Rough figures, taken from calculations and perturbed at random

According to approximate HSE06, a nearest-neighbor pair of substitutional carbon on the nitrogen sublattice and aluminum in place of one silicon atom in sinoite (Si2N2O) (remark: the host may rearrange around Al_Si–C_N(+2)) has a stabilization energy of the pair in Al_Si(+1) + C_N(+1) → Al_Si–C_N(+2) of 1.66 eV.

At the approximate HSE06 level, fluorine in place of one oxygen atom next to hafnium on the aluminum site in theta-Al2O3 [C2/m] shows a binding energy (Fermi level at the conduction band's bottom) of 1.63 eV.

At the approximate HSE06 level, the Be_Si-N_C pair in 4H-SiC shows a binding energy (positive if they attract) (Be_Si(-1) + N_C(+1) → Be_Si–N_C(0)) of 1.13 eV.

According to approximate HSE06, Te substituting for As adjacent to Si occupying one In site in In0.5Ga0.5As, with In and Ga in alternate (001) planes (the real alloy is mostly random) has a fixed-charge binding energy (q = +2) of -0.75 eV.

At the approximate HSE06 level, substitutional bismuth on the silicon sublattice next to zinc on the silicon site in silicon shows a binding energy (positive if they attract) (Bi_Si(+1) + Zn_Si(-1) → Bi_Si–Zn_Si(0)) of 1.14 eV.

According to approximate HSE06, the Nb_W-O_S complex in 2H-WS2 has a binding energy (attraction positive) for Nb_W(-1) + O_S(0) → Nb_W–O_S(-1) of 0.25 eV.

According to approximate HSE06, the W_Mo-H_i pair in bulk 2H-MoS2 has a binding energy, neutral complex from neutral partners of 0.22 eV.

According to approximate HSE06, a vacancy of O next to interstitial H in monoclinic ZrO2 (remark: the atom fills the vacancy) has a position of the 0/-1 level above the VBM of 4.82 eV.

At the approximate HSE06 level, a complex of one H atom in an interstitial position and the Li-on-Zn substitution at nearest-neighbour separation in wurtzite ZnO [P63mc] (remark: Li_Zn probably holds its hole too weakly here) shows a binding energy for Li_Zn(-1) + H_i(+1) → Li_Zn–H_i(0) of 1.3 eV.

According to approximate HSE06, the first-neighbour pair formed by Mg occupying one Hf site and the In_Hf substitutional defect in monoclinic HfO2 has a binding energy (positive if they attract) (In_Hf(-1) + Mg_Hf(0) → In_Hf–Mg_Hf(-1)) of 0.45 eV.

At the approximate HSE06 level, an empty O lattice site immediately neighbouring Al at a site normally held by Hf in Hf0.5Zr0.5O2 in hafnia's polar orthorhombic form, with Hf and Zr in alternate (001) planes shows a binding energy with pair and constituents neutral of 3.55 eV.

According to approximate HSE06, Al on Ga's site next to interstitial F in crystalline InGaZnO4, with Ga and Zn ordered in rows (remark: Al_Ga–F_i can rearrange into a lower defect; F_i can rearrange into a lower defect) has a reaction energy gain for Al_Ga(0) + F_i(0) → Al_Ga–F_i(0) of 0.25 eV.

At the approximate r2SCAN level, interstitial F diffusion in AlAs [F-43m] (zinc-blende, charge -1) shows a long-range migration barrier (in all three dimensions) of 1.51 eV.

At the approximate HSE06 level, B on Be's site next to interstitial H in wurtzite BeO (remark: B_Be–H_i(-4) may not be converged; B_Be(-4) can rearrange into a lower defect; B_Be(-4) may not be converged) shows a binding energy evaluated at the conduction band's bottom of -0.35 eV.

At the approximate HSE06 level, a vacancy on the Si sublattice paired with an empty O lattice site at nearest-neighbour distance in hafnon, HfSiO4 (remark: v_O–v_Si can rearrange into a lower defect; v_Si(-4) may not be converged; v_Si can rearrange into a lower defect) shows a stabilization energy of the pair in v_O(+2) + v_Si(-4) → v_O–v_Si(-2) of 5.75 eV.

According to approximate HSE06, the Y monovacancy next to the O monovacancy in C-type Y2O3 (remark: the host may rearrange around v_O–v_Y(+3); the host may rearrange around v_O–v_Y(+2)) has a ε(+3/+2) − E_V of 0.66 eV.

At the approximate HSE06 level, the Sn monovacancy and an extra H atom between lattice sites on neighbouring sites in rutile SnO2 (remark: v_Sn–H_i can rearrange into a lower defect) shows a ε(-2/-3) above the valence band maximum of 2.19 eV.

According to approximate HSE06, aluminum in place of one lanthanum atom paired with silicon replacing a lanthanum atom in hexagonal La2O3 has an energy released by the reaction Al_La(+1) + Si_La(+1) → Al_La–Si_La(+2) of -0.16 eV.

At the approximate HSE06 level, a vacancy on the Zr sublattice next to an empty O lattice site in ZrSiO4 [I41/amd] shows a complex binding energy, v_O(+2) + v_Zr(-2) → v_O–v_Zr(0) of 2.48 eV.

At the approximate HSE06 level, the Al_Ga-C_O complex in β-Ga2O3 shows a transition level below conduction band (0/-1) of 0.79 eV.

According to approximate HSE06, B on Ga's site next to Li on Ga's site in wurtzite GaN (remark: the host may rearrange around B_Ga–Li_Ga(+2); the host may rearrange around B_Ga–Li_Ga(+1)) has a E(+2/+1) − E_VBM of -0.09 eV.

According to approximate HSE06, the nearest-neighbour configuration of one As atom in place of a host Ga atom and O occupying one As site in zinc-blende GaAs (remark: the host may rearrange around O_As(-1)) has a binding energy (positive if they attract) (As_Ga(0) + O_As(-1) → As_Ga–O_As(-1)) of 1.61 eV.

According to approximate HSE06, Ga-site Ge with an adjacent Ga vacancy [-2] in GaP [F-43m] (zinc-blende) has a migration barrier (in all three dimensions) of 3.02 eV.

At the approximate HSE06 level, Cl migration by the vacancy mechanism in SnO [P4/nmm] (tetragonal, on O's site, paired with a vacancy of O, charge +1) shows a long-range migration barrier (within the (0 0 1) plane) of 1.84 eV.